Estimated by a model fitted to DFT

With ML-predicted r2SCAN+rVV10, we obtain for ErMg(100) on MgAu(110) a work of separation of 2.2 J/m2.
With ML-predicted r2SCAN+rVV10, we obtain for Re(0001) on a FeB-structured TiSi(110) substrate (remark: this method has passed no lab check, and failed one on pairs that react) a work of separation of 3.81 J/m2.
Calculations on Re(0001) on a fluorite-structured ThO2(111) substrate with ML-predicted r2SCAN+rVV10 (remark: this method failed a lab check: a work of adhesion's change between two substrates) yield a work of separation of 1.23 J/m2.
Calculations on C2/m NbTe2(10-1) on R-3m KLaO2(10-14) with ML-predicted r2SCAN+rVV10 (remark: this method failed a lab check: work of separation) yield a work of separation of 0.42 J/m2.
With ML-predicted r2SCAN+rVV10, we obtain for CaAg(010) on Zr5Si3(0001) a work of separation of 1.8 J/m2.
Calculations on HfSe3(10-1) on SrIn2P2(0001) with ML-predicted r2SCAN+rVV10 yield a work of separation of 1.3 J/m2.
With ML-predicted r2SCAN+rVV10, we obtain for CrO2(100) on Ag2GeS3(100) (remark: this method failed a lab check: work of separation) a work of separation of 0.56 J/m2.
Calculations on Ir(110) on FePt(101) with ML-predicted r2SCAN+rVV10 yield a work of separation of 4.12 J/m2.
Calculations on NbIr(100) on Ag(100) with ML-predicted r2SCAN+rVV10 yield a work of separation of 3.15 J/m2.
Calculations on I4/mcm Mo5Si3(100) on C2/m Sc2Si2O7(010) with ML-predicted r2SCAN+rVV10 (remark: this method failed a lab check: work of separation) yield a work of separation of 1.87 J/m2.
With ML-predicted r2SCAN+rVV10, we obtain for FePt(100) on monoclinic Ga2O3(100) (remark: this method failed a lab check: work of separation) a work of separation of 1.08 J/m2.
With ML-predicted r2SCAN+rVV10, we obtain for Ba(110) on a rutile-structured OsO2(110) substrate (remark: this method has passed no lab check, and failed one on pairs that react) a work of separation of 2.85 J/m2.